Estimated by a model fitted to DFT

When P21/c SrNb2O6(010) on Pa-3 SrN2O6(110) is calculated with ML-r2SCAN+rVV10, the work of separation (WoS) is 0.77 J m⁻². We ran ML-r2SCAN+rVV10 on an Al(110) (Fm-3m)/MnS(100) (Fm-3m) stack (remark: this method failed a lab check: work of separation) and found that its work of separation (WoS) is 0.85 J m⁻². When a Ta<sub>5</sub>Si<sub>3</sub>(101) (I4/mcm)/WTe<sub>2</sub>(001) (Pmn2<sub>1</sub>) stack is calculated with ML-r2SCAN+rVV10, the work of separation (WoS) is 1.5 J m⁻². When the cubic Li (100)/hexagonal BaNiO3 (11-20) interface is calculated with ML-r2SCAN+rVV10 (remark: this method failed a lab check: work of separation), the work of separation (WoS) is 2.29 J m⁻². When a TbMg(111) (Pm-3m)/Pt<sub>3</sub>Si(110) (C2/m) stack is calculated with ML-r2SCAN+rVV10, the work of separation (WoS) is 4.06 J m⁻². When a ZrO<sub>2</sub>(101) (P4<sub>2</sub>/nmc)/ZrGeO<sub>4</sub>(112) (I4<sub>1</sub>/a) stack is calculated with ML-r2SCAN+rVV10, the work of separation (WoS) is 2.86 J m⁻². When a LiGa(111) (Fd-3m)/CaMg<sub>2</sub>As<sub>2</sub>(0001) (P-3m1) stack is calculated with ML-r2SCAN+rVV10 (remark: this method failed a lab check: work of separation), the work of separation (WoS) is 1.24 J m⁻². We ran ML-r2SCAN+rVV10 on Fd-3m Si(111) on P63/mmc CuScO2(10-10) and found that its work of separation (WoS) is 1.64 J m⁻². When a BaTiO<sub>3</sub>(11-20) (R3m)/Cu<sub>3</sub>TaS<sub>4</sub>(110) (P-43m) stack is calculated with ML-r2SCAN+rVV10, the work of separation (WoS) is 1.04 J m⁻². We ran ML-r2SCAN+rVV10 on a LuS(100) (Fm-3m)/Pt<sub>2</sub>Ge(11-21) (P-62m) stack and found that its work of separation (WoS) is 2.8 J m⁻². We ran ML-r2SCAN+rVV10 on a LiZn(100) (Fd-3m)/BiCuS<sub>2</sub>(001) (Pnma) stack (remark: this method failed a lab check: work of separation) and found that its work of separation (WoS) is 1.56 J m⁻². When R3m Ga3PO7(11-20) on F-43m InSb(110) is calculated with ML-r2SCAN+rVV10, the work of separation (WoS) is 1.53 J m⁻². We ran ML-r2SCAN+rVV10 on Cu(111) bonded to rock salt-type NaF(001) (remark: this method failed a lab check: a work of adhesion's change between two substrates) and found that its interfacial cleavage energy is 0.38 J m⁻². We ran ML-r2SCAN+rVV10 on a TbZn(111) (Pm-3m)/ThCl<sub>4</sub>(100) (I4<sub>1</sub>/amd) stack (remark: this method failed a lab check: work of separation) and found that its work of separation (WoS) is 1.43 J m⁻². We ran ML-r2SCAN+rVV10 on a CdCN<sub>2</sub>(01-12) (R-3m)/Sc<sub>2</sub>S<sub>3</sub>(001) (Fddd) stack and found that its work of separation (WoS) is 1.3 J m⁻². We ran ML-r2SCAN+rVV10 on Imma Ca3GeO(121) on P-4m2 AlGaAs2(100) [zincblende (110)] and found that its work of separation (WoS) is 1.26 J m⁻². We ran ML-r2SCAN+rVV10 on an Os(10-11) (P6<sub>3</sub>/mmc)/Co(0001) (P6<sub>3</sub>/mmc) stack and found that its work of separation (WoS) is 5.45 J m⁻². We ran ML-r2SCAN+rVV10 on Sr(111) on TiSi(210) (FeB structure) (remark: this method has passed no lab check, and failed one on pairs that react) and found that its interfacial cleavage energy is 1.66 J m⁻². When P-3m1 Sm2O2S(01-11) on Pnma BaCu2Se2(001) is calculated with ML-r2SCAN+rVV10, the work of separation (WoS) is 0.88 J m⁻². We ran ML-r2SCAN+rVV10 on a SrTiO<sub>3</sub>(100) (Pm-3m)/LaAlO<sub>3</sub>(01-12) (R-3c) stack and found that its work of separation (WoS) is 2.22 J m⁻². We ran ML-r2SCAN+rVV10 on Fm-3m Pd(111) on R-3m Bi2GeTe4(0001) (remark: this method failed a lab check: work of separation) and found that its work of separation (WoS) is 1.63 J m⁻². We ran ML-r2SCAN+rVV10 on a Ni<sub>3</sub>P(110) (I-4)/NdTe(100) (Fm-3m) stack and found that its work of separation (WoS) is 1.82 J m⁻². When a Ta<sub>5</sub>B<sub>6</sub>(010) (Cmmm)/CrO<sub>2</sub>(101) (P4<sub>2</sub>/mnm) stack is calculated with ML-r2SCAN+rVV10, the work of separation (WoS) is 2.69 J m⁻². We ran ML-r2SCAN+rVV10 on I41/amd ThSiO4(100) on R-3 BaSnF6(11-20) and found that its work of separation (WoS) is 0.7 J m⁻².